Machine-learning estimates, not calculations

Task: estimate the surrogate HSE06 result for the first-neighbour pair formed by the Lu_Si substitutional defect and Al substituting for Si in beta-Si3N4 (P63/m) (remark: shallow levels aren't counted).
Answer: thermodynamic -1/-2 level above the valence band 1.76 eV

Task: estimate the ML-HSE06 result for Nb on Ca's site next to Y on Ca's site in CaF2 (Fm-3m) (remark: shallow levels aren't counted).
Answer: (-1/-2) level measured from the valence band maximum 9.09 eV

Task: estimate the estimated HSE06 result for carbon on the arsenic site next to titanium at a gallium site in zinc-blende GaAs (remark: shallow levels aren't counted).
Answer: 0/-1 thermodynamic level (from VBM) 0.98 eV

Task: estimate the ML-HSE06 result for Be at a site normally held by Al as a nearest neighbour of substitutional N on the O site in α-Al2O3 (remark: shallow levels aren't counted).
Answer: 0/-1 thermodynamic level (from VBM) 2.22 eV

Task: estimate the ML-estimated HSE06 result for a complex of Ti on the Si site and a Cl_i interstitial in HfSiO4 (I41/amd) (remark: shallow levels aren't counted).
Answer: ε(0/-1) referenced to the valence band edge 3.75 eV

Task: estimate the surrogate HSE06 result for Cu on Ge's site next to Te on Ge's site in diamond-cubic Ge (Fd-3m) (remark: shallow levels aren't counted).
Answer: +1/-1 level relative to the VBM 0.14 eV

Task: estimate the ML-predicted HSE06 result for C on O's site next to interstitial O in β-Ga2O3 (remark: shallow levels aren't counted).
Answer: thermodynamic charge transition level (+4/+2) from the valence band 1.8 eV

Q: What does ML-predicted HSE06 give for the W_Ga substitutional defect as a nearest neighbour of an interstitial N atom in wurtzite GaN (remark: shallow levels aren't counted)?
A: The +3/+2 level relative to the VBM is 0.34 eV.

Q: What does estimated HSE06 give for a Fe_Si substitution next to a gallium atom occupying a silicon site in ZrSiO4 (I41/amd) (remark: shallow levels aren't counted)?
A: The +1/0 level relative to the VBM is 0.57 eV.

Q: What does estimated HSE06 give for Fe on Zn's site next to Si on Zn's site in zinc-blende ZnS (remark: shallow levels aren't counted)?
A: The location of ε(0/-1) above the valence band edge is 3.33 eV.

Q: What does ML-predicted HSE06 give for substitutional yttrium on the lanthanum sublattice paired with an extra, interstitial carbon atom in rhombohedral LaAlO3 (remark: shallow levels aren't counted)?
A: The +4/+1 level relative to the VBM is 2.36 eV.

Task: estimate the ML-predicted HSE06 result for a nearest-neighbor pair of interstitial Co and a vacancy on the Si site in diamond cubic Si (Fd-3m) (remark: shallow levels aren't counted).
Answer: ε(+1/0) − E_V 0.13 eV